Estimates, from a fitted model

Each compound, then its ML-estimated forbidden gap [electron-volts]
ZnCu1.4Ag0.6BiSe4 = 0.95
Pd0.96Pt0.02Bi0.3162Rb0.7038Ag0.03Se0.94S0.02 (P2_13) = 0.82
GdCuS2O8 = 3.62
KCaN = 1.49
Y3Sc3B6S2O22 = 5.90
CsK3Hf3Se8 = 1.74
LiB6NO12 = 4.25
Li2.4Na0.6GaN2 = 3.01
Nd2BaIrO6 = 0.63
Cd0.95Ba0.05Se = 1.84
La9Dy3Gd2S21 = 2.07
CsCrSe0.1S1.9 = 1.40
ZnIn4Sb4S (R3m) = 0.44
SrMgSF = 2.76
Rb0.75Cs0.25CdAuS2 = 2.69
BaGa2SnS6 = 2.88
TcNiH2SeO6 = 2.22
Sr3Bi4S9 = 1.08
Hf0.92Zr0.08F4 = 8.64
Co3B1.2La0.8O6 = 2.75
NaGa3Se5 = 2.80
K2WS4 = 2.51
Cs0.25K0.75H2Cl3O9 = 7.82
Cs3Bi1.44Sb0.56Br9 = 2.45
SrSbBrO2 = 3.44
Mg0.12Ni0.88O = 3.87
As11Na3 = 1.49
Y0.9Sc0.1SiAgS4 = 2.91
Ni0.25Ba0.75MoO4 (C2/m) = 2.82
TaAg4Se4 = 1.73
Rb2CN2 = 4.30
Cs3Na3Se7Zr2 = 2.35